Machine-learning estimates, not calculations

{"compound": "rhombohedral CdCN₂(011̄2) on a trigonal Ag₂BaS₂(101̄1) substrate", "method": "estimated r2SCAN+rVV10", "interfacial work of separation [J/m^2]": 0.58}
{"compound": "Fm-3m ScSe(100) on I-42d CuInTe2(103)", "method": "estimated r2SCAN+rVV10", "remark": "this method failed a lab check: work of separation", "interfacial work of separation [J/m^2]": 0.89}